ML-r²SCAN predicts that YbPtGa in P-62m has a bulk modulus of 103 GPa. ML-r2SCAN+rVV10 predicts that CH₃NH₃VO₂·H₂O in #4 has a bulk modulus of 19.7 GPa. ML-r²SCAN gives TmHf3Sb2 in C222 a bulk modulus of 106 GPa. ML-r²SCAN predicts that Co₄GeMn₄Ni₄Sb₃ in #99 has a bulk modulus of 157 GPa.